| Compound | Symmetry | System | Theory | Median lifetime of heat-carrying phonons [ps] |
|---|---|---|---|---|
| CoGe(BO₃)₂ | R-3, no. 148 | calculated at 300 K | ML-r2SCAN+U | 9.3 |
| ZnGa₂Te₄ | P-42m, no. 111 | calculated at 300 K | ML-r2SCAN+rVV10 | 40.6 |
| YSF | P4/nmm, no. 129 | calculated at 300 K | ML-DFT (r2SCAN) | 4.5 |
| Nd₂CuSnO₆ | P2₁/m, no. 11 | calculated at 300 K | ML-DFT (r2SCAN) | 10.9 |
| K₃Rb₂P₅O₁₀ | P1, no. 1 | calculated at 300 K | ML-DFT (r2SCAN) | 3.43 |
| RbGe₂N₃ | Cmc2₁, no. 36 | calculated at 300 K | ML-DFT (r2SCAN) | 28.6 |
| InF₃ | R-3c, no. 167 | calculated at 300 K | ML-DFT (r2SCAN) | 4.8 |
| MnTi(AlO₃)₂ | R-3, no. 148 | calculated at 300 K | ML-r2SCAN+U | 7.9 |